Machine-learning estimates, not calculations

Calculations on a WC(10-10) (P-6m2)/PtTe2(0001) (P-3m1) stack with ML-r2SCAN+rVV10 yield a work of separation of 1.04 J/m². Calculations on a Fe3Si(100) (Fm-3m)/NaCl(110) (Fm-3m) stack with ML-r2SCAN+rVV10 (remark: this method failed a lab check: work of separation) yield a work of separation of 0.57 J/m². With ML-r2SCAN+rVV10, we obtain for a PtGe2(110) (Pnnm)/MgPd(100) (Pm-3m) stack a work of separation of 2.74 J/m². Calculations on a Ti5Al2C3(0001) (R-3m)/Ti3AlC2(0001) (P63/mmc) stack with ML-r2SCAN+rVV10 yield a work of separation of 4.61 J/m². With ML-r2SCAN+rVV10, we obtain for a MgBr2(0001) (P-3m1)/RbSmS2(10-14) (R-3m) stack a work of separation of 0.21 J/m². Calculations on a TiAl3(001) (I4/mmm)/NdZn(100) (Pm-3m) stack with ML-r2SCAN+rVV10 yield a work of separation of 2.95 J/m². With ML-r2SCAN+rVV10, we obtain for a NbC(100) (Fm-3m)/Ti3AlN(100) (Pm-3m) stack a work of separation of 2.78 J/m². With ML-r2SCAN+rVV10, we obtain for a GeSe(001) (Pnma)/CaMg2As2(0001) (P-3m1) stack a work of separation of 0.4 J/m².